| Compound | Space group | System | Theory | Remark | Result |
|---|---|---|---|---|---|
| crystalline Ta3Zr on an a-Al2O3 substrate, with 7 interfacial O atoms per nm² | - | - | ML-r2SCAN | a learned potential made the glass | work of separation with slabs frozen at the interface geometry 1.92 J m⁻² |
| amorphous MgSiLaON (25.8 at.% Mg, 15.1 at.% Si, 3.6 at.% La, 43.9 at.% O and 11.7 at.% N) | - | - | ML-r2SCAN | a learned potential made the glass | formation energy -2.57 eV atom⁻¹ |
| MoB2S4 | P-3m1 | - | ML-r²SCAN+rVV10 | - | hole effective mass 0.77 m0 |
| LiPu2 | C2/m | - | ML-r2SCAN | - | intrinsic resistivity at 300 K 130 μΩ-cm |
| P6_3/mmc InGaO3(0001) deposited on F-43m GaP(111)B, coincidence cell 2 | - | - | ML-r²SCAN+rVV10 with HSE06 band edges | - | valence band step from GaP to InGaO3 -2.78 eV |
| KCo3Si2O9 | P6_3/mmc | - | ML-r²SCAN+U | - | bulk modulus K 131 GPa |
| I4/mcm Ta2Ni(110) on I4/mmm ZrH2(101), fit 2 | - | - | ML-r²SCAN+rVV10 | this method failed a lab check | work of interfacial separation 3.57 J m⁻² |
| amorphous Ag48Ga44Ge8 oxide | - | - | ML-r²SCAN+rVV10 | a learned potential made the glass | Young's modulus E 76 GPa |
| interface of In0.5Ga0.5As0.4375P0.5625 with InxAl1−xP (x = 0.3125), pseudomorphic on In0.3125Al0.6875P(001) | - | - | ML-HSE06 + SOC | this method failed a lab check | conduction band step from In0.5Ga0.5As0.4375P0.5625 to In0.3125Al0.6875P 0.03 eV |
| ZrTaAs | I4/mmm | (3 0 1) surface plane | ML-RPBE | - | RPBE adsorption energy of H -1.14 eV |
| Ag(001) on CeO2(111) (fluorite structure) | - | - | ML-r²SCAN+rVV10 with HSE06 band edges | - | φBn 0.83 eV |
| Cs4Na3Hf2Ga3F24 | R-3m | - | ML-r2SCAN | - | average electron effective mass 0.58 m0 |
| Ba4MnOsO8 | P-1 | - | ML-r²SCAN+U | without LO-TO splitting | highest phonon wavenumber at q = 0 (without LO–TO splitting) 708 1/cm |
| ordered MgTe0.25Se0.75 | R3m | - | ML-G0W0 with spin-orbit coupling | - | predicted band-gap energy 3.06 eV |
| amorphous niobium strontium lanthanum oxide (Sr/(Nb+Sr+La) = 0.2, La/(Nb+Sr+La) = 0.09) | - | - | ML-r2SCAN | a learned potential made the glass | dielectric constant κ (static) 20.1 |
| Ca4RhAs | P2_1/c | - | ML-r2SCAN | - | plasma frequency 1.75 eV |
| I4/mmm MoSi2(101) on top of Pm-3m LaAlO3(110) | - | - | ML-r²SCAN+rVV10 with HSE06 band edges | this method failed a lab check | φBn 0.73 eV |
| Fm-3m Al(111) on top of P-4m2 InGaAs2(100) [zincblende (110)] | - | - | ML-r²SCAN+rVV10 with HSE06 band edges | this method failed a lab check | φBn 0.02 eV |
| V7Co3 | C2/m | (30-1) surface | ML-r2SCAN | - | E_vac − EF 4.17 eV |
| ordered Ba1.5Ca0.5Ge | P-62m | (11-21) surface plane | ML-RPBE | - | RPBE adsorption energy of N -0.44 eV |
| U6ZnAg | Fm-3m | - | ML-r2SCAN | - | bulk modulus K 100 GPa |
| Fd-3m Ge(100) deposited on Fm-3m K2O(111) | - | - | ML-r²SCAN+rVV10 with HSE06 band edges | - | valence band step from K2O to Ge 0.89 eV |
| VN(100)/1L MoSi2N4 contact | - | - | ML-r²SCAN+rVV10 with HSE06 band edges | this method failed a lab check | φBn 0.17 eV |
| ordered CdSe0.75S0.25 | Pmn2_1 | N_Se center | an ML model of the study of a defect (r²SCAN+rVV10, against HSE06's band edges, with one trapped carrier's self-interaction removed) | further charges may be stable | formation energy of the defect with the Fermi level at mid-gap, under growth conditions that favour it 3.02 eV |
| CaAg on ZnS(001) | - | - | ML-r2SCAN | - | interface energy E_int -2.16 J m⁻² |
| NaTlSe2 | I-42d | - | ML-r²SCAN+rVV10 | - | average electron effective mass 0.181 m0 |
| CuZnAuSiTeSe2S | P21 | - | ML-r2SCAN | - | predicted band-gap energy 1.23 eV |
| YCoGa2 | Cmmm | (100) surface | ML-r2SCAN | - | surface energy per unit area 1.46 J m⁻² |
| Sc2TcAl | Fm-3m | (1 1 1) surface plane | ML-r2SCAN | - | E_vac − EF 3.56 eV |
| TiMg2CN4 | Pmn2_1 | - | ML-r2SCAN | - | static dielectric constant κ 10.2 |
| Na3B7O12 | F-43c | - | ML-r2SCAN | - | shear modulus of elasticity 53 GPa |
| ScSr on an a-ZrO2 substrate | - | - | ML-r2SCAN | a learned potential made the glass | work of separation with slabs frozen at the interface geometry 3.66 J m⁻² |